Sc3Ag10BPt2Au (P3m1, #156) / ML-DFT (r2SCAN) / reflectivity at 633 nm: 59.8 %
PrNi2Ge2 (I4/mmm, #139) / ML-DFT (r2SCAN) / reflectivity at 633 nm: 38.7 %
NdMg2GaSi (I4mm, #107) / ML-DFT (r2SCAN) / reflectivity at 633 nm: 54.1 %
Al2FeNiN (P4/mmm, #123) / ML-DFT (r2SCAN) / reflectivity at 633 nm: 44.5 %
Sc3SbSe2 (P-3m1, #164) / ML-DFT (r2SCAN) / reflectivity at 633 nm: 31.5 %
Sc3PSe2 (Immm, #71) / ML-DFT (r2SCAN) / reflectivity at 633 nm: 17.2 %
TaNbRuRh (I-4m2, #119) / ML-DFT (r2SCAN) / reflectivity at 633 nm: 55.8 %
RuRh4In5 (P4/mmm, #123) / ML-DFT (r2SCAN) / reflectivity at 633 nm: 50.7 %
RhSn4 (I41/acd, #142) / ML-DFT (r2SCAN) / reflectivity at 633 nm: 61.9 %
Mg8Ga5Sn12Sb25 (Immm) / ML-r2SCAN+rVV10 / reflectivity at 633 nm: 47.1 %
LaCr2 (P-4, #81) / ML-DFT (r2SCAN) / reflectivity at 633 nm: 57.3 %
Mg3Pd2Ag3 (P-62m, #189) / ML-DFT (r2SCAN) / reflectivity at 633 nm: 81.8 %
Ni4Ga3Ge (P4/mmm, #123) / ML-DFT (r2SCAN) / reflectivity at 633 nm: 50.7 %
Sr5NiAg2 (I4/mcm, #140) / ML-DFT (r2SCAN) / reflectivity at 633 nm: 63.1 %
Sr2Zn3Al5 (Ibam, #72) / ML-DFT (r2SCAN) / reflectivity at 633 nm: 55.2 %
Mn5Rh2 (C2/m, #12) / ML-DFT (r2SCAN) / reflectivity at 633 nm: 58.1 %